Machine-learning estimates, not calculations

wurtzite GaN in P63mc, Lu on Ga's site next to interstitial H
functional: ML-estimated DFT-HSE06
complex binding energy (positive if bound) for Lu(Ga)[0] + H(i)[+1] -> (Lu(Ga)-H(i))[+1]: 0.52 eV

2H-WSe2 in P6_3/mmc, Sc-for-W substitution adjacent to a Si-for-W substitution
functional: ML-DFT-HSE06
complex binding energy (positive if bound) for EF = Ev + Eg/2: 0.05 eV

alpha-Ge, substitutional Al dopant adjacent to a substitutional Br dopant
functional: surrogate DFT-HSE06
complex binding energy (positive if bound) for Al(Ge)[-1] + Br(Ge)[+1] -> (Al(Ge)-Br(Ge))[0]: 1.03 eV

cubic diamond (C), substitutional Sb dopant adjacent to a substitutional Si dopant
functional: ML-DFT-HSE06
complex binding energy (positive if bound) for neutral pair from neutral constituents: -2.56 eV

beta-Si3N4 in P6_3/m, In-for-Si substitution adjacent to a Mg-for-Si substitution
functional: ML-predicted DFT-HSE06
complex binding energy (positive if bound) for In(Si)[0] + Mg(Si)[0] -> (In(Si)-Mg(Si))[0]: 0.72 eV

cubic CeO2, Ni-for-Ce substitution adjacent to a Mn interstitial
functional: estimated DFT-HSE06
complex binding energy (positive if bound) for Ni(Ce)[-2] + Mn(i)[0] -> (Ni(Ce)-Mn(i))[-2]: 1.44 eV

zinc-blende GaAs in F-43m, F on As's site next to interstitial Li
functional: surrogate DFT-HSE06
complex binding energy (positive if bound) for F(As)[0] + Li(i)[+1] -> (F(As)-Li(i))[+1]: 0.53 eV

antiferrodistortive SrTiO3, La-for-Ti substitution adjacent to a Ni interstitial
functional: surrogate DFT-HSE06
complex binding energy (positive if bound) for La(Ti)[0] + Ni(i)[+2] -> (La(Ti)-Ni(i))[+2]: 0.13 eV

InGaZnO4 in P2/m, K on In's site next to Ti on Ga's site, an ordered alloy
functional: ML-estimated DFT-HSE06
complex binding energy (positive if bound) for neutral pair from neutral constituents: 2.61 eV

low quartz (SiO2), Cu-for-Si substitution adjacent to a N-for-O substitution
functional: estimated DFT-HSE06
complex binding energy (positive if bound) for Cu(Si)[-2] + N(O)[0] -> (Cu(Si)-N(O))[-2]: 1.27 eV

diamond cubic Si, F interstitial adjacent to a Na interstitial
functional: ML-DFT-HSE06
complex binding energy (positive if bound) for F(i)[+1] + Na(i)[+1] -> (F(i)-Na(i))[+2]: -0.15 eV

3C-SiC in F-43m, Au-for-Si substitution adjacent to a F-for-Si substitution
functional: ML-estimated DFT-HSE06
complex binding energy (positive if bound) for Au(Si)[0] + F(Si)[+1] -> (Au(Si)-F(Si))[+1]: 1.94 eV

zinc-blende InP in F-43m, Y-for-In substitution adjacent to a Co interstitial
functional: ML-DFT-HSE06
complex binding energy (positive if bound) for Y(In)[0] + Co(i)[+2] -> (Y(In)-Co(i))[+2]: 0.13 eV

rhombohedral LaAlO3 in R-3c, Be-for-La substitution adjacent to a La antisite on the Al site
functional: ML-DFT-HSE06
complex binding energy (positive if bound) for EF = Ev + Eg/2: 0.94 eV

cubic Y2O3, Ga-for-Y substitution adjacent to a Ga-for-Y substitution
functional: estimated DFT-HSE06
complex binding energy (positive if bound) for Ga(Y)[-2] + Ga(Y)[-1] -> (Ga(Y)-Ga(Y))[-3]: 0.1 eV

bixbyite In2O3, F-for-O substitution adjacent to a Co interstitial
functional: estimated DFT-HSE06
complex binding energy (positive if bound) for F(O)[+1] + Co(i)[+1] -> (F(O)-Co(i))[+2]: -0.33 eV